- Zn8Te7S in F-43m, Zn migration by the vacancy mechanism, charge: 2, path: the easiest: ML-r2SCAN+rVV10 on a learned potential's paths migration barrier 1.12 eV
- WSi3 in P63/mmc: ML-r2SCAN+rVV10 incompressibility 181 GPa